Estimated by a model fitted to DFT

Task: estimate the ML-predicted hybrid DFT (HSE06) result for C on O's site next to interstitial Fe in HfO2 in Pca21.
Answer: binding energy (positive if they attract) (between neutral defects) 2.47 eV